## LiTlSiF6 [P4/m]
ML-DFT-r2SCAN results
remark: without LO-TO splitting
highest zone-center phonon: 763 cm⁻¹

## CdP2O6 [C2/m]
ML-DFT-r2SCAN results
remark: without LO-TO splitting
highest zone-center phonon: 1235 cm⁻¹

## Fe3CoRh2 [P-1]
ML-DFT-r2SCAN results
remark: without LO-TO splitting
highest zone-center phonon: 280 cm⁻¹

## BaSiBO4F [Cc]
ML-DFT-r2SCAN results
remark: without LO-TO splitting
highest zone-center phonon: 1206 cm⁻¹